Approximate values from a learned model for materials that may not exist (not calculations).

compound, symmetry, system, functional, remark, result
monoclinic Zn3Se2S, No. 9, "F substituting for S (F_S), under the most favorable growth conditions for the defect", ML-r2SCAN with HSE06 band edges, further charges may be stable, midgap formation energy 1.02 eV
tetragonal HZO, No. 88, "Mn substituting for Hf (Mn_Hf), under the most favorable growth conditions for the defect", ML-r2SCAN with HSE06 band edges, further charges may be stable, midgap formation energy 0.53 eV
orthorhombic calcium magnesium pyrophosphate, No. 74, "O vacancy defect (Vac_O), under the most favorable growth conditions for the defect", ML-r2SCAN with HSE06 band edges, further charges may be stable, midgap formation energy 1.48 eV
monoclinic CsGaP2, No. 14, "Cs vacancy defect (Vac_Cs), under the most favorable growth conditions for the defect", ML-r2SCAN+rVV10 with HSE06 band edges, further charges may be stable, midgap formation energy 0.25 eV
monoclinic Sc4TiO8, No. 12, "Sc-on-Ti antisite defect (Sc_Ti), under the most favorable growth conditions for the defect", ML-r2SCAN with HSE06 band edges, further charges may be stable, midgap formation energy 0.24 eV
scheelite-type calcium tungstate, -, Cl at an interstitial site (Cl_i), "an ML model of the study of a defect (r2SCAN, against HSE06's band edges)", further charges may be stable, "energy of formation of the defect with the Fermi energy at the gap centre, in the growth limit that favours it 4.10 eV"
Ba2LaTaO6, P21/c, "K on Ba's site, in the growth that favours it most", ML-r2SCAN with HSE06 band edges, further charges may be stable, midgap formation energy -0.46 eV
tetragonal LiSrN, No. 131, C substituting for N (C_N), "an ML model of the study of a defect (r2SCAN, against HSE06's band edges)", further charges may be stable, "energy of formation of the defect with the Fermi energy at the gap centre, in the growth limit that favours it 2.72 eV"
Sr3ZrSe5, C2/m, "La on Sr's site, in the growth that favours it most", ML-r2SCAN with HSE06 band edges, further charges may be stable, midgap formation energy -0.74 eV
orthorhombic YCuSnSeS2, No. 63, "S-on-Cu antisite defect (S_Cu), under the most favorable growth conditions for the defect", ML-r2SCAN with HSE06 band edges, further charges may be stable, midgap formation energy 1.67 eV
rhombohedral Sc3RhO6, No. 148, F at an interstitial site (F_i), "an ML model of the study of a defect (r2SCAN, against HSE06's band edges, with one trapped carrier's self-interaction removed)", further charges may be stable, "energy of formation of the defect with the Fermi energy at the gap centre, in the growth limit that favours it 1.18 eV"
tetragonal SrY2PtO5, No. 127, Ba substituting for Y (Ba_Y), "an ML model of the study of a defect (r2SCAN, against HSE06's band edges)", further charges may be stable, "energy of formation of the defect with the Fermi energy at the gap centre, in the growth limit that favours it 0.53 eV"
monoclinic Sn5Zr4GeO15, No. 8, "As substituting for Ge (As_Ge), under the most favorable growth conditions for the defect", ML-r2SCAN with HSE06 band edges, further charges may be stable, midgap formation energy 0.66 eV
cubic zinc fluoride, No. 205, "S substituting for F (S_F), under the most favorable growth conditions for the defect", ML-r2SCAN with HSE06 band edges, further charges may be stable, midgap formation energy 2.74 eV
triclinic Y4Al4O11, No. 1, Mn substituting for Al (Mn_Al), "an ML model of the study of a defect (r2SCAN, against HSE06's band edges)", further charges may be stable, "energy of formation of the defect with the Fermi energy at the gap centre, in the growth limit that favours it 0.95 eV"
rhombohedral AlInTeSe2, No. 160, "Au substituting for Al (Au_Al), under the most favorable growth conditions for the defect", ML-r2SCAN+rVV10 with HSE06 band edges, further charges may be stable, midgap formation energy 1.10 eV
CsCdP3O9, Pnma, "interstitial H, in the growth that favours it most", ML-r2SCAN with HSE06 band edges, further charges may be stable, midgap formation energy 1.22 eV
CuGeAsS, R3m, "Cr on Cu's site, in the growth that favours it most", ML-r2SCAN with HSE06 band edges, further charges may be stable, midgap formation energy 1.49 eV
rhombohedral Bi2MgS4, No. 166, "Bi-on-Mg antisite defect (Bi_Mg), under the most favorable growth conditions for the defect", ML-r2SCAN with HSE06 band edges, further charges may be stable, midgap formation energy -0.18 eV
rhombohedral Ba2LaSbO6, No. 148, "Zr substituting for La (Zr_La), under the most favorable growth conditions for the defect", ML-r2SCAN with HSE06 band edges, further charges may be stable, midgap formation energy 0.32 eV
Ba2ZnSb2, Ibam, "Ti on Zn's site, in the growth that favours it most", ML-r2SCAN+rVV10 with HSE06 band edges, further charges may be stable, midgap formation energy 0.63 eV
orthorhombic Sr2PbS4, No. 40, "Sr vacancy defect (Vac_Sr), under the most favorable growth conditions for the defect", ML-r2SCAN+rVV10 with HSE06 band edges, further charges may be stable, midgap formation energy 1.49 eV
orthorhombic Ba2CaO3, No. 71, "Ba-on-Ca antisite defect (Ba_Ca), under the most favorable growth conditions for the defect", ML-r2SCAN with HSE06 band edges, further charges may be stable, midgap formation energy 0.34 eV
monoclinic thulium(III) sulfide, No. 11, F substituting for S (F_S), "an ML model of the study of a defect (r2SCAN, against HSE06's band edges)", further charges may be stable, "energy of formation of the defect with the Fermi energy at the gap centre, in the growth limit that favours it -0.24 eV"